Estimates, from a fitted model

For each compound: ML-estimated polycrystalline bulk modulus [GPa]; ML-estimated Young's modulus [GPa]
Co4Si2O9H2 | 100, 118
As4N5 | 56, 99
molybdenum tungsten oxide Mo0.37W0.63O2 | 250, 273
Na7Cd3InSn4 | 27, 33.2
TiCs2Ge3S9 | 24, 35.3
aluminum indium iron selenide Al0.9504In0.0096FeSe3 | 34, 48.1
cadmium magnesium oxide Cd0.02Mg0.98O | 160, 297
BiGe | 50, 56